Surrogate-model predictions

a film of cubic TaN(100) on hexagonal Mg(0001) was studied in estimated r2SCAN+rVV10, where its ideal work of separation (W_sep) equals 1.5 J m-2.

Within estimated r2SCAN+rVV10, a film of cubic TbHg(111) on cubic ScAuSn(110) (remark: this method failed a lab check: work of separation) is found to have an ideal work of separation (W_sep) of 2.2 J m-2.

a film of tetragonal Fe2B(001) on monoclinic Ni3Sn4(100) was studied in estimated r2SCAN+rVV10, where its ideal work of separation (W_sep) equals 3.3 J m-2.

Within estimated r2SCAN+rVV10, a film of cubic NbRh3(111) on cubic RuAl(111) is found to have an ideal work of separation (W_sep) of 4.5 J m-2.

Within estimated r2SCAN+rVV10, a film of cubic LiGa(111) on cubic Yb(111) is found to have an ideal work of separation (W_sep) of 1.2 J m-2.

a film of cubic YAg(111) on cubic Co(111) was studied in estimated r2SCAN+rVV10, where its ideal work of separation (W_sep) equals 2.8 J m-2.

Within estimated r2SCAN+rVV10, a film of trigonal Ta2C(0001) on cubic TaIr3(110) is found to have an ideal work of separation (W_sep) of 6.6 J m-2.

a film of hexagonal ThNi2(0001) on hexagonal Ti3Se4(10-10) was studied in estimated r2SCAN+rVV10, where its ideal work of separation (W_sep) equals 2.2 J m-2.

Within estimated r2SCAN+rVV10, a film of hexagonal Sc5Ge3(10-10) on tetragonal SnO2(100) (remark: this method failed a lab check: work of separation) is found to have an ideal work of separation (W_sep) of 5.1 J m-2.

Within estimated r2SCAN+rVV10, a film of cubic VRh3(111) on hexagonal LiO(0001) (remark: this method failed a lab check: work of separation) is found to have an ideal work of separation (W_sep) of 1.1 J m-2.

a film of cubic PrHg(111) on monoclinic ZnSiO3(100) was studied in estimated r2SCAN+rVV10 (remark: this method failed a lab check: work of separation), where its ideal work of separation (W_sep) equals 2.5 J m-2.

a film of hexagonal CoSn(20-21) on orthorhombic MgSiN2(100) was studied in estimated r2SCAN+rVV10 (remark: this method failed a lab check: work of separation), where its ideal work of separation (W_sep) equals 1.4 J m-2.

a film of cubic SnF3(110) on orthorhombic Sc2S3(001) was studied in estimated r2SCAN+rVV10, where its ideal work of separation (W_sep) equals 0.7 J m-2.

R-3m Ba3V2O8(01-12) on P4/nmm AgLaOS(001) was studied in estimated r2SCAN+rVV10, where its ideal work of separation (W_sep) equals 0.8 J m-2.

a film of orthorhombic LaRhO3(001) on rhombohedral NaYS2(10-14) was studied in estimated r2SCAN+rVV10, where its ideal work of separation (W_sep) equals 1.1 J m-2.

Within estimated r2SCAN+rVV10, a film of hexagonal Mg(10-11) on orthorhombic V2C(110) is found to have an ideal work of separation (W_sep) of 2.5 J m-2.

the fluorite-structured ThO2(111)–Cd(0001) interface was studied in estimated r2SCAN+rVV10 (remark: this method failed a lab check: a work of adhesion's change between two substrates), where its separation work equals 0.5 J m-2.

a film of tetragonal Pt2Si(100) on TaN(10-11) [P-6m2] was studied in estimated r2SCAN+rVV10, where its ideal work of separation (W_sep) equals 4.1 J m-2.

Within estimated r2SCAN+rVV10, a film of rhombohedral LaAlO3(01-12) on cubic LuN(100) is found to have an ideal work of separation (W_sep) of 1 J m-2.

Within estimated r2SCAN+rVV10, Fm-3m Pt(100) on Pm-3n V3Sb(110) is found to have an ideal work of separation (W_sep) of 6.8 J m-2.

a film of orthorhombic SrY2O4(001) on cubic GaAs(110) was studied in estimated r2SCAN+rVV10, where its ideal work of separation (W_sep) equals 0.8 J m-2.

Within estimated r2SCAN+rVV10, Pm-3m PrHg(110) on P4/mmm CoPt(001) is found to have an ideal work of separation (W_sep) of 3.6 J m-2.

a film of cubic Cu(111) on trigonal HfTe2(0001) was studied in estimated r2SCAN+rVV10, where its ideal work of separation (W_sep) equals 1 J m-2.

Within estimated r2SCAN+rVV10, a film of cubic Cu(111) on cubic C(110) (remark: this method failed a lab check: work of separation) is found to have an ideal work of separation (W_sep) of 3.3 J m-2.